crystal  symmetry  method  direction-averaged phonon thermal conductivity of the isotopically pure crystal at 300 K from the Boltzmann transport equation with r2SCAN [W/m·K]
ScSe2Te2Y  No. 15  ML-r2SCAN+rVV10  1.20
AsInSZn  No. 160  ML-r2SCAN+rVV10  8.7